| Formula | Symmetry | System | Theory | Remark | Result |
|---|---|---|---|---|---|
| C10H17ON | P3m1 | neutral vacancy on the hydrogen sublattice, H-rich | ML-r²SCAN | - | energy of formation 1.63 eV |
| (31-2) Cu2O10P2U surface | C2/m | from the bulk band edges | ML-HSE06 | - | ionization energy 8.60 eV |
| junction between Al0.25Ga0.75As0.3125P0.6875 and GaP0.8125As0.1875 (substrate: In0.25Ga0.75P(001)) | - | - | ML-HSE06 with spin–orbit coupling | this method failed a lab check | VBO (first layer − the second layer) -0.11 eV |
| α-W | - | dilute solid solution of titanium | ML-r²SCAN | - | solution energy relative to the elemental solute -0.75 eV |
| Ag2As2Sc6Se12Te3 | P-1 | - | ML-r2SCAN+rVV10 | - | shear modulus 20.9 GPa |
| monolayer ZrSe2 on VSe2 | - | - | ML-r2SCAN+rVV10 with HSE06 band edges | this method failed a lab check | Schottky barrier Φn 0.36 eV |
| CrP2 on SiGe(001) | - | - | ML-r2SCAN with HSE06 band edges | this method failed a lab check | Schottky barrier Φn 0.69 eV |
| Ag2BiCuF8 | P-1 | - | ML-HSE06 | - | predicted VBM–CBM gap 0.14 eV |
| junction between KTaO3 and CaTiO3 (substrate: LaAlO3(001)) | - | - | an ML model of a dielectric-dependent hybrid with spin–orbit coupling | this method failed a lab check | VBO (first layer − the second layer) -0.25 eV |
| AsO7Y3 | Cmcm | - | ML-r2SCAN, quasi-harmonic to first order | - | r²SCAN orientation-averaged coefficient of linear thermal expansion at 300 K 7.6 10⁻⁶/K |
| (101) InLa3N2O3 surface | Pmmm | - | ML-r²SCAN | - | γ_surf 0.78 J m-2 |
| Na(110) bonded to wurtzite-structured BeO(10−10) | - | - | ML-r2SCAN+rVV10 with HSE06 band edges | - | Schottky barrier Φn 3.78 eV |
| (103) Ir2UZr2 surface | I4/mmm | - | ML-r²SCAN | - | E_vac − EF 3.50 eV |
| KAlTe2 | I-42d | - | ML-r²SCAN | - | average linear thermal expansivity at T = 300 K 20.1 10⁻⁶/K |
| Au3PSe4 | P-3m1 | - | ML-r²SCAN | - | CBM effective mass 0.36 m0 |
| (20-3) PdSe6Ta2 surface | C2/m | - | ML-r2SCAN+rVV10 | - | E_vac − EF 5.40 eV |